Surrogate-model predictions

{"compound": "Pm-3m YMg(110) on Fm-3m Pt(111)", "method": "ML-predicted r2SCAN+rVV10", "work of separation [J/m²]": 4.46}
{"compound": "C2/m HgCdO2 (11-1) on P2_1/m ZrS3 (001)", "method": "ML-predicted r2SCAN+rVV10", "work of separation [J/m²]": 0.38}
{"compound": "R-3c Ga2O3 (0001) on Fm-3m PbF2 (111)", "method": "ML-predicted r2SCAN+rVV10", "work of separation [J/m²]": 1.32}
{"compound": "Fd-3m TiW (111) [bcc (111)] on F-43m AlP (111)B", "method": "ML-predicted r2SCAN+rVV10", "remark": "this method failed a lab check: work of separation", "work of separation [J/m²]": 3.6}
{"compound": "I4/mcm Ir3Si(101) on Fm-3m Co(111)", "method": "ML-predicted r2SCAN+rVV10", "work of separation [J/m²]": 4.38}
{"compound": "P2_13 CoSi (111) on Fm-3m PtSn2 (111)", "method": "ML-predicted r2SCAN+rVV10", "work of separation [J/m²]": 2.15}
{"compound": "P6_3/mmc InGaO3 (0001) on Pbcn MgNb2O6 (100)", "method": "ML-predicted r2SCAN+rVV10", "work of separation [J/m²]": 0.93}
{"compound": "P6/mmm LaGa2 (0001) on P6_3/mmc Hf3Al3C5 (0001)", "method": "ML-predicted r2SCAN+rVV10", "work of separation [J/m²]": 2.34}
{"compound": "Cmcm NiB (010) on C2/m AlNbO4 (110)", "method": "ML-predicted r2SCAN+rVV10", "remark": "this method failed a lab check: work of separation", "work of separation [J/m²]": 0.81}
{"compound": "Fd-3m NdMg2 (111) on Pm-3m TiRe (100)", "method": "ML-predicted r2SCAN+rVV10", "work of separation [J/m²]": 3.69}
{"compound": "P4/nmm LiOH (001) on F-43m GaAs (100)", "method": "ML-predicted r2SCAN+rVV10", "work of separation [J/m²]": 0.26}
{"compound": "P6/mmm YGa2 (11-20) on P2_13 PtAl (111)", "method": "ML-predicted r2SCAN+rVV10", "work of separation [J/m²]": 3.37}
{"compound": "R-3m CsICl2 (01-12) on P6_3/mmc Zr2N2S (0001)", "method": "ML-predicted r2SCAN+rVV10", "work of separation [J/m²]": 0.3}
{"compound": "C2/m CuAl(11-2) on P42/mnm CrO2(110)", "method": "ML-predicted r2SCAN+rVV10", "work of separation [J/m²]": 2.5}
{"compound": "Fd-3m NdMg2 (111) on Pm-3n Mo3Si (111)", "method": "ML-predicted r2SCAN+rVV10", "work of separation [J/m²]": 3.22}
{"compound": "Pm-3m LaMg (110) on Pn-3m SiC2N4 (110)", "method": "ML-predicted r2SCAN+rVV10", "remark": "this method failed a lab check: work of separation", "work of separation [J/m²]": 1.58}
{"compound": "P63/mmc ZrNi3(10-11) on Fm-3m Rh2P(100)", "method": "ML-predicted r2SCAN+rVV10", "work of separation [J/m²]": 4.83}
{"compound": "P6/mmm ScB2 (11-20) on Pnma Co2Si (101)", "method": "ML-predicted r2SCAN+rVV10", "work of separation [J/m²]": 4.43}
{"compound": "I4/mcm CoSn2(110) on Fm-3m YB12(110)", "method": "ML-predicted r2SCAN+rVV10", "work of separation [J/m²]": 2.44}
{"compound": "Pm-3m YMg (100) on P6_3/mmc PtSn (10-10)", "method": "ML-predicted r2SCAN+rVV10", "work of separation [J/m²]": 2.46}
{"compound": "P6_3/mcm Y5Ge3 (10-10) on P-62m Pd2Si (10-10)", "method": "ML-predicted r2SCAN+rVV10", "work of separation [J/m²]": 3.11}
{"compound": "Cmc2_1 K2S3 (100) on I4/mmm KAgO (110)", "method": "ML-predicted r2SCAN+rVV10", "work of separation [J/m²]": 0.26}
{"compound": "Pnma SrRuO3(010) on P4/nmm PrOCl(001)", "method": "ML-predicted r2SCAN+rVV10", "remark": "this method failed a lab check: work of separation", "work of separation [J/m²]": 0.89}
{"compound": "Pm-3m SrTl (110) on Fm-3m HfN (100)", "method": "ML-predicted r2SCAN+rVV10", "work of separation [J/m²]": 1.26}